These calculated values have been blurred a little, so none is exact.

Property: (+/0) level's depth below the conduction band minimum; system: the complex formed by the N vacancy and B on the N site in h-BN; approximate HSE06 value: about 2.9 eV.
Applied to the complex formed by interstitial Cu and substitutional B on the Si site in quartz (SiO2) (#154) (remark: the host may rearrange around B_Si–Cu_i(-2)), approximate HSE06 gives the (0/2-) level's depth below the conduction band minimum as about 1.06 eV.
For the Si self-interstitial in Si, approximate HSE06 gives the (0/-) level's depth below the conduction band minimum as about 0.21 eV.
The table lists the approximate HSE06 (2+/+) level's depth below the conduction band minimum for the complex formed by the O self-interstitial and the O self-interstitial in monoclinic HfO2 (#14) as 4.68 eV.
The approximate HSE06 data give the (+/0) level's depth below the conduction band minimum for the complex formed by substitutional Si on the B site and As on the B site in cubic BAs as 0.31 eV.
If approximate HSE06 is used for Al on Ge's site next to As on Ge's site in rutile GeO2 (P42/mnm) (remark: at or just beyond a band edge in HSE06), the resulting (0/2-) level's depth below the conduction band minimum is -0.47 eV.
The approximate HSE06 result for the (+/-) level's depth below the conduction band minimum of the complex formed by substitutional Te on the As site and substitutional N on the As site in As1 Ga1 (remark: the host may rearrange around N_As–Te_As(-1); at or just beyond a band edge in HSE06) is -0.03 eV.
The approximate HSE06 number for the (+/0) level's depth below the conduction band minimum of Lu on Hf's site next to interstitial Cu in monoclinic HfO2 (P21/c) is 2.7 eV.
